Surrogate-model predictions

Crystal, Method, Remark, Result
hexagonal Hf(0001)/antifluorite Ir₂P(110) stack, ML-estimated r2SCAN+rVV10, -, work of interfacial separation 5.5 J m-2
β-DyH₂(111)/monoclinic Hf₂Te(001) stack, ML-estimated r2SCAN+rVV10, -, work of interfacial separation 1.3 J m-2
tetragonal Ti₄O₅(100)/tetragonal MgSiAs₂(110) stack, ML-estimated r2SCAN+rVV10, this method failed a lab check: work of separation, work of interfacial separation 1.4 J m-2
cubic TaC(100)/monoclinic NbAs₂(001) stack, ML-estimated r2SCAN+rVV10, -, work of interfacial separation 2.8 J m-2
P63/mmc NiSb(10-11) on Fm-3m CoSi2(111), ML-estimated r2SCAN+rVV10, -, work of interfacial separation 2.5 J m-2
TiSi₂(010) [Cmcm]/C54 RuAl₂(111) stack, ML-estimated r2SCAN+rVV10, this method failed a lab check: work of separation, work of interfacial separation 2.7 J m-2
monoclinic Ni₃Sn₄(001)/orthorhombic Ba₂PdF₆(100) stack, ML-estimated r2SCAN+rVV10, this method failed a lab check: work of separation, work of interfacial separation 0.8 J m-2
hexagonal Ta₃AlC₂(0001)/cubic HfW₂(111) stack, ML-estimated r2SCAN+rVV10, -, work of interfacial separation 6.7 J m-2
P42/mnm RuO2(101) on I4/mcm V5Si3(101), ML-estimated r2SCAN+rVV10, -, work of interfacial separation 4.4 J m-2
hexagonal SrCuAs(0001)/hexagonal MoTe₂(0001) stack, ML-estimated r2SCAN+rVV10, -, work of interfacial separation 0.7 J m-2
monoclinic TiS₃(001)/tetragonal BaTe₂(112) stack, ML-estimated r2SCAN+rVV10, -, work of interfacial separation 0.4 J m-2
Cd(0001) on MgF2(100) (rutile structure), ML-estimated r2SCAN+rVV10, this method failed a lab check: a work of adhesion's change between two substrates, work of separation (WoS) 0.3 J m-2
C2/m NbTe2(10-1) on R-3m AgScO2(01-12), ML-estimated r2SCAN+rVV10, this method failed a lab check: work of separation, work of interfacial separation 0.3 J m-2
Im-3m W(110) on I4/mcm CoSn2(101), ML-estimated r2SCAN+rVV10, -, work of interfacial separation 3.4 J m-2
rhombohedral BaGeF₆(01-12)/tetragonal BaTiO₃(110) stack, ML-estimated r2SCAN+rVV10, -, work of interfacial separation 0.8 J m-2
Cmcm CaTi2O4(001) on Im-3m Nb(100), ML-estimated r2SCAN+rVV10, -, work of interfacial separation 2.5 J m-2
Fm-3m Ac(111) on I41md NbAs(103), ML-estimated r2SCAN+rVV10, -, work of interfacial separation 2.4 J m-2
Pm-3m TbHg(111) on I4/mmm TaNi2(110), ML-estimated r2SCAN+rVV10, -, work of interfacial separation 3.1 J m-2
WC-type ZrTe(10-11)/cubic InP(110) stack, ML-estimated r2SCAN+rVV10, this method failed a lab check: work of separation, work of interfacial separation 1.7 J m-2
rock-salt ThGe(100)/cubic CsPbF₃(100) stack, ML-estimated r2SCAN+rVV10, this method failed a lab check: work of separation, work of interfacial separation 1 J m-2
Fm-3m ThSe(100) on Fm-3m Co2FeAl(110), ML-estimated r2SCAN+rVV10, -, work of interfacial separation 2.6 J m-2
tetragonal Hf₃Ge₂(110)/TiAl3-type NbGa₃(101) stack, ML-estimated r2SCAN+rVV10, -, work of interfacial separation 3.7 J m-2
bct In(001)/B2 ThTe(110) stack, ML-estimated r2SCAN+rVV10, -, work of interfacial separation 1.4 J m-2
Pm-3m LaCd(110) on C2/m TiO(20-1), ML-estimated r2SCAN+rVV10, -, work of interfacial separation 1.8 J m-2